At the ML-r²SCAN level, tetragonal MgRbH2F (P4/mmm) shows an effective mass of electrons of 0.42 m0.
At the ML-r2SCAN+rVV10 level, Cs17La9Np3Te2S26 (P-1) shows an effective mass of electrons of 13.7 m0.
At the ML-r²SCAN level, hexagonal CuLa3SiS7 (P63) shows an effective mass of electrons of 0.97 m0.
At the ML-r2SCAN+rVV10 level, monoclinic YLaTeO6 (P2/c) shows an effective mass of electrons of 0.81 m0.
At the ML-r2SCAN+rVV10 level, SrBr2·2H2O (C2/c) shows an effective mass of electrons of 0.36 m0.
According to ML-r2SCAN+rVV10, triclinic C13H13FO4Se (P-1) has an effective mass of electrons of 6.8 m0.
According to ML-r2SCAN+rVV10, triclinic Sn7MoMg8Sb15I (P1) has an effective mass of electrons of 0.86 m0.
At the ML-r2SCAN+U level, inverse spinel cobalt gallate (Imma) shows an effective mass of electrons of 0.29 m0.
According to ML-r2SCAN+rVV10, triclinic GdVTe4 (gadolinium vanadium telluride) (P-1) has an effective mass of electrons of 1.74 m0.
At the ML-r²SCAN level, orthorhombic Th2HfO6 (thorium hafnium oxide) (Cmme) shows an effective mass of electrons of 1.49 m0.
According to ML-r2SCAN+U, monoclinic Na2Ni2PdO6 (sodium nickel palladium oxide) (C2/m) has an effective mass of electrons of 2.8 m0.
According to ML-r2SCAN+rVV10, triclinic C10H22PZn (P-1) has an effective mass of electrons of 2.08 m0.
According to ML-r²SCAN, orthorhombic TaBa2SbO6 (Cmce) has an effective mass of electrons of 0.92 m0.
According to ML-r²SCAN, monoclinic Cu6BaSe7O24 (C2/c) has an effective mass of electrons of 17.8 m0.
At the ML-r²SCAN level, tetragonal Cs3Mg2H7 (cesium magnesium hydride) (I4/mcm) shows an effective mass of electrons of 0.60 m0.
According to ML-r2SCAN+rVV10, C15H16Zr2 (P-1) has an effective mass of electrons of 6.5 m0.